Approximate values from a learned model for known or invented materials (not calculations).

Crystal  Symmetry  System  Functional  VBM depth below vacuum [eV]
tetragonal Mg3Sb2As4(100) slab  I4122  from the bulk band edges  ML-r2SCAN  5.00
triclinic YTaON2(110) slab  P-1  from the bulk band edges  ML-r2SCAN  5.22
monoclinic Ba2MnF7(201) slab  C2/m  from the bulk band edges  ML-HSE06  7.94
triclinic Ca3Fe4P6O24(001) slab  P-1  from the bulk band edges  ML-HSE06  8.50
orthorhombic Ba3InO4Cl(011) slab  Pnma  from the bulk band edges  ML-HSE06  4.74
ScNbO4  I41/a  (101) surface, from the bulk band edges  ML-r2SCAN  6.52
ScSO4  C2/c  (11-1) surface, from the bulk band edges  ML-r2SCAN+U  7.16
monoclinic C12H13N3O6(22-1) slab  P21  from the bulk band edges  ML-r2SCAN+rVV10  5.95
orthorhombic CrSiO5(100) slab  Fmm2  from the bulk band edges  ML-HSE06  9.33
orthorhombic CrPO4(101) slab  Pnma  from the bulk band edges  ML-HSE06  8.76
orthorhombic Li2FeSnSe4(110) slab  Pmn21  from the bulk band edges  ML-r2SCAN+rVV10  5.13
trigonal SrMg2As2(10-11) slab  P-3m1  from the bulk band edges  ML-HSE06  4.00